Rough figures, taken from calculations and perturbed at random.

For migration of the As interstitial in β-Si$_3$N$_4$ (charge state -1), the approximate r2SCAN E$_{mig}$ along [0 0 1] is about 0.2 eV.
Estimated energy barrier for three-dimensional migration for the Ge–vacancy pair moving on the Rh sublattice in Rh (approximate r2SCAN): 1.4 eV.
The E$_{mig}$ along [0 1 0] for Pd migration by the interstitial mechanism in YF3 (Pnma, orthorhombic, charge 0), according to approximate HSE06, is 0.24 eV.
As for migration of the S interstitial in 4H-SiC (charge state +2, unpaired electrons: 2) (remark: The search reached its limit of time before it had tried every likely hop, so a lower path is likelier than usual; In r2SCAN, with 0 unpaired electrons, a form that isn't compact lies up to 1.0 eV below the one that the barrier counts from; In r2SCAN, in the spin of this record, a form with the displaced host atom further from the guest, or the host further rearranged, lies up to 0.4 eV below the lowest compact form; If the spin changes on the way, to 0 unpaired electrons, the barrier in r2SCAN could be as low as 2.37 eV; If the spin changes on the way, to 0 unpaired electrons, the barrier in HSE06 could be as low as 2.30 eV), the migration barrier in the (0 0 1) plane with approximate r2SCAN comes out at 2.75 eV.
For the energy barrier for three-dimensional migration for migration of the Be interstitial in ZnTe (charge state +2), the approximate HSE06 value is 0.5 eV.
With exchange and correlation described by approximate r2SCAN, the energy barrier for three-dimensional migration for migration of the Pd interstitial in ordered zinc-blende SiGe (charge state 0) is about 0.4 eV.
We report the approximate r2SCAN energy barrier for three-dimensional migration for migration of the F interstitial in InP (charge state -1) as 1.2 eV.
Within the approximate HSE06 approximation, the energy barrier for three-dimensional migration for migration of the B interstitial in anatase TiO$_2$ (charge state +3) takes the value 0.46 eV.
For C migration by the interstitial mechanism in WSe2 (P63/mmc, bulk 2H, charge 0), we find the approximate r2SCAN migration barrier in the (0 0 1) plane to be about 1.36 eV.
